a-Ga0.44Al0.43Ca0.13O1.435 | ML-r²SCAN with HSE06's shift (remark: a learned potential made the glass; this method failed a lab check) | predicted E_Tauc: 4.14 eV